Predictions of a model fitted to DFT for materials that may not exist:

ML-r²SCAN run on amorphous Mo57La31Nb12 oxide (remark: a learned potential made the glass) finished: static dielectric constant ε0 = 15.8
ML-r²SCAN run on Ag2NiMg4Y2(23-1) surface (P-1, triclinic) finished: E_vac − EF = 3.53 eV
ML-r2SCAN+rVV10 run on In3AsS3 (Cm, monoclinic) finished: average electron effective mass = 0.157 m0
ML-r2SCAN on a learned potential's paths run on Ca3BiN (Pm-3m), Ca migration by the vacancy mechanism, charge: 2, path: the easiest finished: migration barrier = 0.93 eV